Estimates, from a fitted model

Columns: ML-estimated energy gap [eV]; ML-estimated bulk modulus [GPa]; ML-estimated energy of formation [eV/atom]; ML-estimated Debye temperature [kelvin]; ML-estimated volume per atom [Å³]
NaAl0.94Ga0.06S2, 4.2 34.9 -1.46 310 22.1
Ca0.92Cu0.08Al2Se4, 3.5 39.6 -1.40 260 24.8
MgSe0.83S0.17, 4.4 65 -1.56 380 20.1
cubic CH5N2SnBr2.85Cl0.15 (Pm-3m), 2.6 10.8 -0.41 170 17.37
Sr0.2Pb0.8S, 1.2 52 -0.89 210 26.4
Ru0.92Mo0.08O2, 0.60 271 -1.16 550 10.48
BiRe3TbP2O14, 1.9 98 -2.21 350 13.19
Bi4CoS7, 0.77 38.6 -0.36 200 23.9
BeBi2O6, 1.7 150 -1.33 400 12.04
Li2SiTeO6 (R3), 5.1 102 -2.18 600 9.92
Ho3LuTe6 (Pnnm), 0.70 45.4 -1.55 190 31.7
IrCu2Na2O6, 0.64 67 -1.10 330 11.83
AuCl6NaRb2 (Fm-3m), 1.9 18.8 -1.48 160 27.8
orthorhombic SrAs2 (Pnnm), 0.9 40.6 -0.83 240 26.2
Cd2Cu4Ge3S9, 1.9 75 -0.48 300 20.0
CrInTl2Te4, 0.53 24.1 -0.36 140 30.9